Surrogate-model predictions

polar orthorhombic HfO2 (Pca21, No. 29), La_Hf-P_O associate | surrogate HSE (remark: shallow levels aren't counted) | transition level above valence band (+6/+4) 1.55 eV
wurtzite AlN (P63mc), As on N's site next to Ga on Al's site | ML-predicted HSE | binding energy (positive if they attract) (Fermi level at the conduction band's bottom) 0.14 eV
θ-Al2O3 (C2/m), O on Al's site next to Sr on Al's site | ML-HSE | binding energy (positive if they attract) (O_Al(-2) + Sr_Al(-1) → O_Al–Sr_Al(-3)) 0.48 eV
3C-SiC, In_C-P_Si associate | ML-estimated HSE (remark: shallow levels aren't counted) | transition level above valence band (+1/0) 0.96 eV
GaN, Te_N-Ti_Ga associate | surrogate HSE | binding energy (positive if they attract) (Te_N(+1) + Ti_Ga(0) → Te_N–Ti_Ga(+1)) 0.51 eV
diamond cubic Si (Fd-3m), interstitial Cr next to interstitial vanadium (V, which isn't a vacancy) | ML-estimated HSE | binding energy (positive if they attract) (Fermi level at mid-gap) 0.62 eV
β-Ga2O3 (C2/m, No. 12), Ca_Ga-Sc_Ga associate | ML-predicted HSE (remark: shallow levels aren't counted) | transition level above valence band (+1/0) 0.5 eV
alpha-quartz SiO2 (P3221), C on O's site next to Y on Si's site | surrogate HSE (remark: shallow levels aren't counted) | transition level above valence band (-1/-2) 5.83 eV